Neural-network predictions for possibly hypothetical materials:

## AuLa2Ca [Cmcm], (010) surface plane
ML-r2SCAN meta-GGA results
E_surf: 0.61 J/m^2

## SnK2SbCl [P3m1], (10-13) surface plane
ML-r2SCAN meta-GGA results
E_surf: 0.29 J/m^2